cubic NiGa₅ (#216); ML-DFT-r2SCAN; CIELAB lightness: 88.1
rhombohedral MgCu₄O₈ (#166); ML-r2SCAN+U; TMF: 53 K